bilayer Bi3S4
functional: ML-r2SCAN+rVV10
remark: this method failed a lab check
work of separation: 0.317 J/m²

InSiSe3 bilayer
functional: ML-r2SCAN+rVV10
remark: this method failed a lab check
work of separation: 0.251 J/m²

Fe2Te5 bilayer
functional: ML-r2SCAN+rVV10
remark: this method failed a lab check
work of separation: 0.424 J/m²

ScPS4 bilayer
functional: ML-r2SCAN+rVV10
remark: this method failed a lab check
work of separation: 0.229 J/m²

RhNiS4 bilayer
functional: ML-r2SCAN+rVV10
remark: this method failed a lab check
work of separation: 0.725 J/m²

SbBr3 bilayer
functional: ML-r2SCAN+rVV10
remark: this method failed a lab check
work of separation: 0.188 J/m²

bilayer HfGeTe4
functional: ML-r2SCAN+rVV10
remark: this method failed a lab check
work of separation: 0.345 J/m²

bilayer Au2Se3O10
functional: ML-r2SCAN+rVV10
remark: this method failed a lab check
work of separation: 0.396 J/m²